{"compound": "Mg16SnHg6RhS24", "space_group": "P21/c", "method": "ML-r2SCAN", "static k value": 13.1}
{"compound": "SnCaCsS9", "space_group": "P2/m", "system": "at 300 K", "method": "ML-r2SCAN", "lattice contribution to thermal conductivity in the isotopically pure limit [W/m·K]": 0.87}
{"compound": "Dy5CsS8", "space_group": "C2/m", "method": "ML-r2SCAN+rVV10", "bulk modulus [GPa]": 47.0}
{"compound": "Ru3FeCa4", "space_group": "P4/mmm", "method": "ML-r2SCAN", "bulk modulus [GPa]": 52}
{"compound": "Sr4LiB13W2N18", "space_group": "P-1", "method": "ML-r2SCAN", "electron effective mass m* [mₑ]": 1.30}
{"compound": "film of Co2AlSi2(11-20) (P-3m1) on ThCl4(101) (I4_1/amd)", "method": "ML-r2SCAN+rVV10 with HSE06 band edges", "remark": "this method failed a lab check", "electron Schottky barrier [eV]": 1.55}
{"compound": "InBrF2", "space_group": "I4_1/amd", "system": "Br/In site exchange, charge: 0", "method": "ML-r2SCAN+rVV10", "E_f (close antisite pair) [eV]": 6.04}
{"compound": "Pt", "space_group": "Im-3m", "system": "bismuth dissolved at low concentration", "method": "ML-r2SCAN", "E_sol relative to the pure solute element [eV]": 0.38}
{"compound": "Lu2Ge2O7", "space_group": "C2/m", "system": "(111) surface", "method": "ML-r2SCAN+rVV10", "surface energy σ [J/m^2]": 1.40}
{"compound": "glassy 56.1HfO2-38.1ZrO2-5.8La2O3 (mol%)", "method": "ML-r2SCAN with HSE06's shift", "remark": "a learned potential made the glass; this method failed a lab check", "estimated Tauc gap [eV]": 5.28}
{"compound": "Ga3AgP2Se2", "space_group": "P-4m2", "system": "(114) slab, from the bulk band edges", "method": "ML-HSE06", "ionization potential (IP) [eV]": 5.60}
{"compound": "junction between InxGa1−xAs (x = 0.25) and Al0.9375Ga0.0625As0.375P0.625 on a (001) AlAs substrate", "method": "ML-HSE06 + SOC", "remark": "this method failed a lab check", "conduction band offset Ec(Al0.9375Ga0.0625As0.375P0.625) − Ec(In0.25Ga0.75As) [eV]": 0.11}
{"compound": "monolayer Bi2Te3 on Ca2N", "method": "ML-r2SCAN+rVV10", "Wad (unrelaxed) [J/m^2]": 2.00}
{"compound": "I41/amd Sn(110) on Pm-3m NbRh3(100)", "method": "ML-r2SCAN+rVV10", "remark": "this method failed a lab check", "work of separation (WoS) [J/m^2]": 3.65}
{"compound": "monolayer ZrS2 on NiAl(110)", "method": "ML-r2SCAN+rVV10 with HSE06 band edges", "remark": "this method failed a lab check", "electron Schottky barrier [eV]": 0.39}
{"compound": "tantalum containing dissolved tungsten at 600 kelvin", "method": "ML-r2SCAN", "GB segregation free energy [eV]": -0.13}